Predictions of a model fitted to DFT for real and hypothetical materials (not first-principles results).

Calculations on MgCd3Si4As8 (Cc) with ML-HSEsol, of the electrons alone, at long wavelengths yield an index of refraction of 3.18.
With ML-r²SCAN, we obtain for NAgO$_{3}$ (R$\bar{3}$c, No. 167) (at a temperature of 300 K) a percentage contribution of four-phonon processes to the scattering of heat-carrying phonons of 30.1.
Calculations on AuFe$_{2}$NpO$_{8}$ (P2$_{1}$, No. 4) with ML-r2SCAN shifted to the HSE06 gap yield a direct optical absorption coefficient α at λ = 589 nm of 0.4 per μm.
Calculations on C12H8InN2O6 (C2/c) with ML-r2SCAN+rVV10 yield a longitudinal sound velocity v$_{L}$ of 4.04 km/s.
With ML-r2SCAN+rVV10, we obtain for FeOsZn (P4/nmm, No. 129) a bulk modulus of elasticity of 179 GPa.
Calculations on La$_{3}$PdPt$_{2}$ (R$\bar{3}$c, No. 167) with ML-r²SCAN yield an ε″ (interband, 0.5 eV) of 42.7.
With ML-r²SCAN, we obtain for ScRu$_{2}$In (Fm$\bar{3}$m, No. 225) an ε″ (interband, 1 eV) of 23.7.
Calculations on ordered RhSn$_{0.25}$Si$_{0.75}$ (Pm, No. 6) with ML-r²SCAN yield a √⟨v_F²⟩ of 4.39 ×10⁵ m/s.
With ML-r2SCAN+U, we obtain for Sn$_{2}$MnRhO$_{6}$ (Fm$\bar{3}$m, No. 225) a solar-weighted absorptance of an optically thick sample of 77.1 %.
Calculations on YRhIn$_{4}$ (Cmmm, No. 65) with ML-r²SCAN yield a DOS at E$_{F}$ of 0.368 per eV per atom.
With ML-r²SCAN, we obtain for Y$_{3}$Au$_{7}$Al$_{4}$ (C2/m, No. 12) a √⟨v_F²⟩ of 4.87 ×10⁵ m/s.
Calculations on RbHg3F7 (C2/m) with ML-r2SCAN + SOC yield a SOC-induced spin-splitting parameter α (conduction band) of 0.0000 eV Å.
With ML-r2SCAN+U shifted to the HSE06 gap, we obtain for ZnMo$_{2}$F$_{12}$ (R$\bar{3}$, No. 148) a constringence of 22.8.
With ML-r²SCAN, we obtain for Ba$_{8}$La$_{2}$Zn (Immm, No. 71) a Debye temperature of 114 K.
Calculations on GaSb$_{7}$ (Pm, No. 6) with ML-r2SCAN+rVV10 yield an energy of formation including the spin-orbit interaction of 0.04 eV/atom.
Calculations on HfCoMo (P6$_{3}$/mmc, No. 194) with ML-r²SCAN yield a σ$_{abs}$/V for a small spherical nanoparticle in water at λ = 400–700 nm of 10.1 μm²/μm³.
Calculations on HfRhGa (Imma, No. 74) with ML-r²SCAN yield a reflectivity (550 nm) of 50.4 %.
With ML-r²SCAN, we obtain for NaGaAs2O7 (C2) a predicted band gap volume deformation potential of -7.01 eV.
Calculations on Al$_{8}$Zn$_{3}$Cu$_{2}$Pd$_{6}$Pt$_{3}$ (R$\bar{3}$m, No. 166) with ML-r²SCAN yield a reflectivity (450 nm) of 40.2 %.
Calculations on LaWN$_{3}$ (P2$_{1}$/m, No. 11) (at a temperature of 300 K) with ML-r²SCAN yield a lattice thermal conductivity at a crystallite size of 100 nm of 4.01 W/mK.
Calculations on Cd4B2Se6O25 (P-3) with ML-r²SCAN yield a maximum phonon gap of 191 cm⁻¹.
With ML-r²SCAN, we obtain for MnGa2Al6 (P-62m) a Debye temperature of 378 K.
With ML-r²SCAN, we obtain for Ce$_{6}$PuNi$_{12}$Mo$_{9}$Os$_{2}$ (P$\bar{6}$m2, No. 187) a stiffness coefficient c$_{33}$ of 242 GPa.
Calculations on ScCo$_{2}$BP (I4mm, No. 107) with ML-r²SCAN yield a spin polarization of the current of 11 %.